{"compound": "indium phosphide–Al0.5Ga0.5As heterointerface (substrate: GaAs(001))", "method": "ML-HSE06 + SOC", "remark": "this method failed a lab check", "conduction-band edge of Al0.5Ga0.5As above that of InP [eV]": 0.56}
{"compound": "Y7Ir6", "space_group": "P4/mmm", "system": "(112) surface", "method": "ML-r²SCAN", "surface energy per unit area [J/m²]": 1.42}
{"compound": "Sr10Mg9Ta4Te24Mo6O20", "space_group": "P-1, no. 2", "method": "ML-HSE06", "m_h* [m_e]": 2.45}
{"compound": "Hf2Ta2Ga5N11", "space_group": "P-1", "method": "ML-r²SCAN", "remark": "without LO-TO splitting", "highest phonon wavenumber at q = 0 (without LO–TO splitting) [cm-1]": 849}
{"compound": "face-centered cubic Au", "system": "dilute Ru solute", "method": "ML-r²SCAN", "dissolution energy from the elemental solute [eV]": 1.41}
{"compound": "Hg0.6875Zn0.3125S0.6875Te0.3125–MgSe0.4375Te0.5625 heterointerface (substrate: Zn0.5Mg0.5Te(110))", "method": "ML-HSE06 + SOC", "remark": "this method failed a lab check", "valence-band edge of Hg0.6875Zn0.3125S0.6875Te0.3125 above that of MgSe0.4375Te0.5625 [eV]": 0.71}
{"compound": "La4N2Te2Se", "space_group": "C2/m, no. 12", "system": "at 300 K", "method": "ML-r2SCAN+rVV10", "isotopically pure lattice thermal conductivity [W/m·K]": 3.16}
{"compound": "AgBe2AlTe4", "space_group": "I-4, no. 82", "method": "ML-HSE06", "predicted energy band gap [eV]": 2.42}
{"compound": "Bi4Ge3O12", "space_group": "I-43d", "system": "Bi and Ge on each other's sites, charge: 0", "method": "ML-r²SCAN", "total energy change on exchanging the positions of two nearby atoms [eV]": 2.57}
{"compound": "La3MgAl", "space_group": "Cmcm, no. 63", "method": "ML-r²SCAN", "predicted energy band gap [eV]": 0.00}
{"compound": "Sr6Al7In7Ga8", "space_group": "P-1", "method": "ML-r²SCAN", "predicted energy band gap [eV]": 0.00}
{"compound": "palladium monotelluride on an aluminum nitride (0001) substrate", "method": "ML-r2SCAN with HSE06 band edges", "remark": "this method failed a lab check", "Schottky barrier to the conduction band [eV]": 2.19}
{"compound": "Ba6SbAs3", "space_group": "I-42d, no. 122", "method": "ML-r2SCAN+rVV10", "G-modulus [GPa]": 14.4}
{"compound": "GaAs0.1875Sb0.8125/Hg0.0625Mg0.9375S on Si0.6875Ge0.3125(001)", "method": "ML-HSE06 + SOC", "remark": "this method failed a lab check", "conduction-band edge of Hg0.0625Mg0.9375S above that of GaAs0.1875Sb0.8125 [eV]": 0.04}
{"compound": "Cs2Cd2AsP", "space_group": "Cm", "method": "ML-r2SCAN+rVV10", "G-modulus [GPa]": 16.0}
{"compound": "Be2Al2O5", "space_group": "Pna21", "system": "at 300 K", "method": "ML-r²SCAN", "isotopically pure lattice thermal conductivity [W/m·K]": 20.2}
{"compound": "crystalline BeCr/amorphous alumina gate stack", "method": "ML-r²SCAN", "remark": "a learned potential made the glass; this method failed a lab check", "effective metal work function [eV]": 4.10}
{"compound": "ditungsten carbide (010) deposited on barium oxide (100), lattice match 2", "method": "ML-r2SCAN+rVV10 with HSE06 band edges", "remark": "this method failed a lab check", "Schottky barrier to the conduction band [eV]": 0.14}
{"compound": "Nb5WMo4", "space_group": "P4/mmm, no. 123", "method": "ML-HSE06", "predicted energy band gap [eV]": 0.00}
{"compound": "Ce5Bi3N", "space_group": "P63/mcm", "method": "ML-r²SCAN", "ω_p [eV]": 1.20}
{"compound": "MnPd3Ge2", "space_group": "Pmc21", "system": "(120) surface", "method": "ML-r²SCAN", "E_vac − E_F [eV]": 4.55}
{"compound": "CoAs3", "space_group": "Im-3, no. 204", "system": "Sn incorporated on the As sublattice", "method": "ML-r2SCAN with HSE06 band edges", "remark": "further charges may be stable", "(−/0) level relative to the valence band maximum [eV]": 0.00}
{"compound": "InAs0.1875P0.8125–indium phosphide heterointerface (substrate: ZnSe(001))", "method": "ML-HSE06 + SOC", "remark": "this method failed a lab check", "valence-band edge of InAs0.1875P0.8125 above that of InP [eV]": 0.14}
{"compound": "BaFe2(AsO4)2", "space_group": "P1, no. 1", "system": "at 300 K", "method": "ML-r2SCAN+U", "isotopically pure lattice thermal conductivity [W/m·K]": 2.27}
{"compound": "InGaP2", "space_group": "P-4m2, no. 115", "system": "Fe incorporated on the Ga sublattice", "method": "an ML model of the study of a defect (r2SCAN, against HSE06's band edges)", "remark": "further charges may be stable", "energy of formation of the defect with the Fermi energy at the gap centre, in the growth limit that favours it [eV]": 1.15}
{"compound": "Rb2CdCl4", "space_group": "I4/mmm, no. 139", "system": "Sc incorporated on the Cd sublattice", "method": "ML-HSE06", "remark": "further charges may be stable", "(−/0) level relative to the valence band maximum [eV]": 4.50}
{"compound": "InSiCN", "space_group": "Pmm2", "system": "(100) surface", "method": "ML-r2SCAN+rVV10", "surface energy per unit area [J/m²]": 1.68}
{"compound": "In0.1875Ga0.8125As0.625Sb0.375–Zn0.125Cd0.1875Mg0.6875Se heterointerface (substrate: Zn0.75Cd0.25Se(001))", "method": "ML-HSE06 + SOC", "remark": "this method failed a lab check", "valence-band edge of In0.1875Ga0.8125As0.625Sb0.375 above that of Zn0.125Cd0.1875Mg0.6875Se [eV]": 1.92}
{"compound": "CrAlO3", "space_group": "R-3c, no. 167", "method": "ML-r2SCAN, quasi-harmonic to first order", "average linear CTE at room temperature (r2SCAN) [ppm/K]": 5.3}
{"compound": "largely disordered Au3Cr/amorphous hafnium oxide gate stack", "method": "ML-r²SCAN", "remark": "a learned potential made the glass; this method failed a lab check", "effective metal work function [eV]": 4.55}
{"compound": "molybdenum(110) deposited on boron arsenide (111)B, lattice match 2", "method": "ML-r2SCAN+rVV10 with HSE06 band edges", "remark": "this method failed a lab check", "Schottky barrier to the conduction band [eV]": 1.22}
{"compound": "Ta4Mn3Cu3O16(02-21) slab", "space_group": "R3, no. 146", "method": "ML-r2SCAN+U+rVV10", "ionisation energy [eV]": 5.68}